Neural-network predictions for real and hypothetical materials (not simulated directly):

K2ZnCl4·2H2O [No. 121] by ML-r2SCAN+U → me* 0.45 m0